crystal  method  specific interfacial energy [J m⁻²]
Ca2In on top of β-Ga2O3(100)  ML-r2SCAN  -3.8
TiSe on top of Cd2SeTe(001)  ML-r2SCAN  0.3
ZrB12 on Si(001), with segregated Se  ML-r2SCAN  1.3
ScNi2 on top of diamond(110)  ML-r2SCAN  3.6